# Properties predicted by machine learning (not calculations)

[ML-r2SCAN meta-GGA] cubic Ag2K(100) slab (space group Fd-3m, cubic): surface energy = 0.46 J/m²
[ML-r2SCAN meta-GGA] tetragonal BNb4S4(001) slab (space group I4/mcm, tetragonal): surface energy = 0.03 J/m²
[an ML model of the study of adsorption in HSE06+D4 (starting from r2SCAN's structures)] triclinic Ag7Hf14IrLi2(2-10) slab (space group P-1, triclinic): adsorption energy of CH3 by HSE06+D4 = -0.51 eV
[ML-r2SCAN+rVV10] rhombohedral Ag3Cl6Tm (space group R-3, rhombohedral) (remark: without LO-TO splitting): highest zone-center phonon frequency = 281 cm⁻¹
[ML-HSE06 hybrid DFT] monoclinic Tl4H4C8N3O4 (space group C2, monoclinic): predicted band gap = 2.56 eV
[an ML model of a dielectric-dependent hybrid + SOC] β-Al1.5In0.25Ga0.25O3/β-Al0.5In0.25Ga1.25O3 on β-Al0.25Ga1.75O3(−201) (remark: this method failed a lab check): hole barrier from the first layer into the second = -0.34 eV
[ML-r2SCAN+U and PBEsol+U] trigonal Mo2O6Zn (space group P31m, trigonal): static dielectric constant = 22.0
[ML-r2SCAN+rVV10] monoclinic AgCr5S8 (space group P21/m, monoclinic), neutral V_{S} center, S-rich: formation energy = 2.50 eV
[ML-r2SCAN+rVV10 with HSE06 band edges] rhombohedral Ag3SSe3V (space group R3m, rhombohedral), Sb_{S} center, in the growth that favours it most (remark: further charges may be stable): formation energy with Fermi level in mid gap = 1.33 eV
[ML-HSE06 hybrid DFT] orthorhombic AlGeO5Y (space group Pbam, orthorhombic): formation energy = -2.87 eV per atom
[ML-r2SCAN+rVV10] Cu2O (111) with a PbF2 (111) overlayer (remark: this method failed a lab check): work of separation = 0.91 J/m²
[ML-r2SCAN meta-GGA] MnFe18GeIr (space group Cmmm), (010) surface: work function = 4.65 eV
[ML-r2SCAN meta-GGA] Pd, dilute Si solute: heat of solution from its element = -1.83 eV
[ML-r2SCAN+rVV10] Mg3Hg9Te16S8 (space group C222), temperature: 300: mean lattice thermal conductivity with one isotope of each element at 300 K by the Boltzmann equation in r2SCAN = 0.40 W/(m K)
[ML-r2SCAN+rVV10] BiNiTe2 (2L) (remark: this method failed a lab check): work of separation = 0.470 J/m²
[ML-HSE06 + SOC] junction between In0.9375Al0.0625As0.875P0.125 and Al0.6875Ga0.3125P0.25Sb0.75, strained to InP (001) (remark: this method failed a lab check): electron barrier from the first layer into the second = 0.95 eV
[ML-HSE06 hybrid DFT] orthorhombic BaCrF5 (space group P212121, orthorhombic), V_{Cr} center (remark: further charges may be stable): transition level above valence band (+1/0) = 0.99 eV
[ML-DD-RSH-CAM with spin-orbit coupling] orthorhombic Mg4O5Zn (space group Cmcm, orthorhombic): predicted band gap = 7.05 eV
[ML-r2SCAN meta-GGA] tetragonal CuMnZr4 (space group I422, tetragonal): predicted band gap = 0.00 eV
[ML-r2SCAN meta-GGA] tetragonal As2Mo2S2Ti (space group P-4m2, tetragonal) (remark: without LO-TO splitting): highest zone-center phonon frequency = 404 cm⁻¹
[ML-r2SCAN meta-GGA] cubic Y (space group Im-3m, cubic), dilute Ti solute: heat of solution from its element = 0.76 eV
[ML-r2SCAN+rVV10] monoclinic Al15Bi8NiP8(110) slab (space group C2, monoclinic): work function = 4.67 eV
[ML-r2SCAN+rVV10] hexagonal Ag9Br14Cl7Pt3 (space group P63/mmc, hexagonal): mean electron effective mass = 1.24 electron masses
[ML-r2SCAN with HSE06 band edges] Ni3Si on SiGe(110) (remark: this method failed a lab check): electron barrier = 0.66 eV
[ML-r2SCAN+rVV10 with HSE06 band edges] hexagonal AlSe (space group P-6m2, hexagonal), V_{Se} center (remark: further charges may be stable): transition level above valence band (0/-1) = 1.40 eV
[ML-HSE06 hybrid DFT] monoclinic BiLiS3Sr(012) slab (space group P21/m, monoclinic), from the bulk band edges: ionization potential = 5.27 eV
[ML-r2SCAN meta-GGA] amorphous 88SiO2-12MgO (mol%) (remark: a learned potential made the glass): predicted gap with tail states = 4.74 eV
[ML-r2SCAN meta-GGA] rhombohedral AlKO2 (space group R-3m, rhombohedral): formation energy = -2.63 eV per atom
[ML-r2SCAN+rVV10] tetragonal AsCo2LaMgSr (space group I4/mmm, tetragonal): shear modulus = 31.6 GPa
[ML-HSE06 + SOC] junction between InAs1−xPx (x = 0.6875) and AlP, strained to GaAs (001) (remark: this method failed a lab check): electron barrier from the first layer into the second = 0.03 eV
[ML-r2SCAN meta-GGA] CdSe (000-1)–Hf3Si2 interface: interface energy = -0.05 J/m²
[ML-r2SCAN+U] triclinic IrO6ScSr2 (space group P-1, triclinic): mean electron effective mass = 0.99 electron masses